Machine-learning estimates, not calculations

Q: What does ML-predicted DFT-HSE06 give for N on C's site next to Zn on Si's site in 4H-SiC in P63mc?
A: The binding energy (positive if they attract) (Fermi level at mid-gap) is 1.81 eV.

Task: estimate the ML-DFT-HSE06 result for Ba on Si's site next to interstitial Si in α-quartz SiO2 in P3221.
Answer: binding energy (positive if they attract) (Ba_Si(0) + Si_i(+2) → Ba_Si–Si_i(+2)) 3.51 eV

Task: estimate the estimated DFT-HSE06 result for the complex formed by a nickel-for-hafnium substitution and an interstitial copper atom (Ni_Hf–Cu_i) in monoclinic HfO2 in P2_1/c.
Answer: binding energy (positive if they attract) (Ni_Hf(-1) + Cu_i(+2) → Ni_Hf–Cu_i(+1)) 1.6 eV

Task: estimate the estimated DFT-HSE06 result for the complex formed by a boron-for-zirconium substitution and a scandium-for-hafnium substitution (B_Zr–Sc_Hf) in ordered Hf0.5Zr0.5O2 in Pc (an ordered alloy).
Answer: binding energy (positive if they attract) (Fermi level at mid-gap) 0.04 eV

Task: estimate the ML-estimated DFT-HSE06 result for the complex formed by an interstitial hydrogen atom and an interstitial nickel atom (H_i–Ni_i) in tetragonal GeO2.
Answer: binding energy (positive if they attract) (H_i(+1) + Ni_i(0) → H_i–Ni_i(+1)) 0.43 eV

Q: What does ML-DFT-HSE06 give for the complex formed by an arsenic-for-boron substitution and a beryllium-for-boron substitution (As_B–Be_B) in zinc blende BN?
A: The binding energy (positive if they attract) (As_B(0) + Be_B(-1) → As_B–Be_B(-1)) is 0.27 eV.

Q: What does ML-estimated DFT-HSE06 give for Be on Mo's site next to Re on Mo's site in 2H-MoS2 in P63/mmc?
A: The binding energy (positive if they attract) (Be_Mo(-2) + Re_Mo(0) → Be_Mo–Re_Mo(-2)) is 0.98 eV.

Task: estimate the estimated DFT-HSE06 result for the complex formed by a carbon-for-oxygen substitution and an interstitial nickel atom (C_O–Ni_i) in anatase TiO2.
Answer: binding energy (positive if they attract) (C_O(-2) + Ni_i(0) → C_O–Ni_i(-2)) 0.61 eV